Formula & Method & Remark & Predicted Tauc bandgap E$_g$ [eV] \\
\hline
amorphous (HfO$_2$)$_{0.59}$(GeO$_2$)$_{0.41}$ & ML-r2SCAN with HSE06's shift & a learned potential made the glass; this method failed a lab check & 5.16 \\
amorphous (ZrO$_2$)$_{0.484}$(TeO$_2$)$_{0.247}$(SiO$_2$)$_{0.194}$(Y$_2$O$_3$)$_{0.075}$ & ML-r2SCAN with HSE06's shift & a learned potential made the glass; this method failed a lab check & 4.33 \\
amorphous Nb$_{53}$Ge$_{31}$Sb$_{11}$S$_5$ & ML-r2SCAN with HSE06's shift & a learned potential made the glass; this method failed a lab check & 2.44 \\
amorphous (CaO)$_{0.83}$(B$_2$O$_3$)$_{0.17}$ & ML-r2SCAN with HSE06's shift & a learned potential made the glass; this method failed a lab check & 5.42 \\
amorphous Zn$_{0.65}$Al$_{0.35}$O$_{0.493}$N$_{0.455}$ & ML-r2SCAN with HSE06's shift & a learned potential made the glass; this method failed a lab check & 2.50 \\
amorphous Ge6B57Si37 & ML-r2SCAN with HSE06's shift & a learned potential made the glass; this method failed a lab check & 1.99 \\
amorphous As$_{31}$Te$_{39}$Se$_{30}$ & ML-r2SCAN with HSE06's shift & a learned potential made the glass; this method failed a lab check & 0.90 \\
amorphous (SiO$_2$)$_{0.634}$(Al$_2$O$_3$)$_{0.242}$(GeO$_2$)$_{0.124}$ & ML-r2SCAN with HSE06's shift & a learned potential made the glass; this method failed a lab check & 5.57 \\
amorphous Hf$_{13}$Sb$_{40}$Te$_{47}$ & ML-r2SCAN with HSE06's shift & a learned potential made the glass; this method failed a lab check & 0.73 \\
amorphous Al63Si26W11 oxide & ML-r2SCAN with HSE06's shift & a learned potential made the glass; this method failed a lab check & 4.63 \\
amorphous (BaO)$_{0.788}$(Ta$_2$O$_5$)$_{0.145}$(Al$_2$O$_3$)$_{0.067}$ & ML-r2SCAN with HSE06's shift & a learned potential made the glass; this method failed a lab check & 4.86 \\
amorphous (Ta$_2$O$_5$)$_{0.576}$(Al$_2$O$_3$)$_{0.119}$(ZnO)$_{0.186}$(ZrO$_2$)$_{0.119}$ & ML-r2SCAN with HSE06's shift & a learned potential made the glass; this method failed a lab check & 4.76 \\
amorphous Sc$_{0.81}$Sr$_{0.1}$Si$_{0.09}$O$_{0.598}$N$_{0.598}$ & ML-r2SCAN with HSE06's shift & a learned potential made the glass; this method failed a lab check & 3.34 \\
amorphous (HfO$_2$)$_{0.824}$(Ta$_2$O$_5$)$_{0.07}$(SrO)$_{0.107}$ & ML-r2SCAN with HSE06's shift & a learned potential made the glass; this method failed a lab check & 5.17 \\
amorphous C63Al24Ca13 oxide & ML-r2SCAN with HSE06's shift & a learned potential made the glass; this method failed a lab check & 6.66 \\
amorphous Al50Pb36Hf14 oxide & ML-r2SCAN with HSE06's shift & a learned potential made the glass; this method failed a lab check & 3.60 \\
amorphous Al$_{0.47}$Hf$_{0.32}$Si$_{0.21}$O$_{1.636}$N$_{0.086}$ & ML-r2SCAN with HSE06's shift & a learned potential made the glass; this method failed a lab check & 5.39 \\
amorphous (Ta$_2$O$_5$)$_{0.661}$(TeO$_2$)$_{0.305}$(Lu$_2$O$_3$)$_{0.034}$ & ML-r2SCAN with HSE06's shift & a learned potential made the glass; this method failed a lab check & 4.39 \\
amorphous Y$_{0.66}$Al$_{0.34}$O$_{0.704}$N$_{0.531}$ & ML-r2SCAN with HSE06's shift & a learned potential made the glass; this method failed a lab check & 3.50 \\
amorphous Ba$_{14}$Sb$_{14}$Se$_{72}$ & ML-r2SCAN with HSE06's shift & a learned potential made the glass; this method failed a lab check & 1.53 \\
amorphous (ZrO$_2$)$_{0.575}$(Al$_2$O$_3$)$_{0.149}$(SrO)$_{0.195}$(TiO$_2$)$_{0.08}$ & ML-r2SCAN with HSE06's shift & a learned potential made the glass; this method failed a lab check & 4.78 \\
amorphous Sb34Ge8Se27S31 & ML-r2SCAN with HSE06's shift & a learned potential made the glass; this method failed a lab check & 1.59 \\
amorphous (TiO$_2$)$_{0.45}$(SiO$_2$)$_{0.4}$(ZrO$_2$)$_{0.15}$ & ML-r2SCAN with HSE06's shift & a learned potential made the glass; this method failed a lab check & 4.41 \\
amorphous Si$_{0.66}$Ba$_{0.34}$O$_{0.796}$N$_{0.576}$ & ML-r2SCAN with HSE06's shift & a learned potential made the glass; this method failed a lab check & 4.46 \\